Output of a DFT surrogate for known or invented materials

## MgCeK2S4 (No. 10)
ML-HSE06 results
predicted band gap: 2.25 eV

## GaHo4SbS9 (No. 41)
ML-r2SCAN results
static εr: 18.6

## Si49BSb7C3 (I41/acd)
ML-r2SCAN results
ΔHf: 0.12 eV/atom

## Hg2MgEr (No. 225)
ML-r2SCAN results
Drude plasma frequency: 6.24 eV